Approximate values from a learned model for possibly hypothetical materials (not calculations).

## Pd4Au4Mg (I4/mmm)
ML-r²SCAN+rVV10 results
cohesion energy: 4.11 eV/atom

## CsK7Y8Ti8O32 (C2)
ML-r²SCAN results
cohesion energy: 6.24 eV/atom

## BaV2O5 (C2/c)
ML-r²SCAN results
cohesion energy: 6.07 eV/atom

## SrMg2SnGe (I4mm)
ML-r²SCAN results
cohesion energy: 2.95 eV/atom

## InI2Cl (C2)
ML-r²SCAN+rVV10 results
cohesion energy: 2.60 eV/atom

## RuZnNi (P4_2/mmc)
ML-r²SCAN results
cohesion energy: 4.13 eV/atom

## Ba9In4NiAs2Pt2 (F-43m)
ML-r²SCAN results
cohesion energy: 3.50 eV/atom

## KAlO2 (Pna21)
ML-r²SCAN results
cohesion energy: 5.30 eV/atom

## La2Sc2Bi2P (I4/mmm)
ML-r²SCAN+rVV10 results
cohesion energy: 4.86 eV/atom

## NaCu2TaO4 (Ama2)
ML-r²SCAN results
cohesion energy: 5.39 eV/atom

## LiCo2Pd (Fm-3m)
ML-r²SCAN results
cohesion energy: 3.73 eV/atom

## TiNi2Pt9 (P4/mmm)
ML-r²SCAN results
cohesion energy: 5.84 eV/atom

## Ba3Eu3B4Ir7Pt7 (Amm2)
ML-r²SCAN results
cohesion energy: 6.05 eV/atom

## MgHf3Zn2Ga18 (Pmm2)
ML-r²SCAN results
cohesion energy: 3.26 eV/atom

## C22H17In (C2)
ML-r²SCAN+rVV10 results
cohesion energy: 5.21 eV/atom

## CaHfMgZrAs4 (P2/m)
ML-r²SCAN results
cohesion energy: 4.57 eV/atom